Machine-learning estimates for real and hypothetical materials (not calculations).

compound & symmetry & system & theory & result \\
\hline
cerium aluminum telluride (CeAlTe$_{3}$) & R3m & - & ML-r2SCAN+U+rVV10 & estimated minimum direct band gap 0.9 eV \\
CsV$_{2}$IO$_{8}$ & C2/m & - & ML-r2SCAN+SOC & coefficient α of the linear-in-k spin splitting in the conduction band 0.000 eV Å \\
RbErTe2 & R-3m & at 300 K & ML-r2SCAN+rVV10 & heat-capacity-weighted anharmonic linewidth-to-frequency ratio in percent 1.4 \\
calcium nickel oxide (Ca$_{3}$Ni$_{5}$O$_{8}$) & R$\bar{3}$m & at 300 K & ML-r2SCAN+U & median group speed of heat-conducting phonon modes 4.0 km/s \\